WC on ZnO(000-1) | ML-r2SCAN with HSE06 band edges (remark: this method failed a lab check) | Φ_Bn: 0.02 eV
AuZn on GaN(10-10) | ML-r2SCAN with HSE06 band edges (remark: this method failed a lab check) | Φ_Bn: 1.23 eV